# Neural-network predictions for possibly hypothetical materials

Compound & Symmetry & Theory & Lowest plasmon energy ħω_pl [eV] \\
\hline
La$_{2}$AuC$_{2}$ & #15 & ML-r2SCAN & 11.3 \\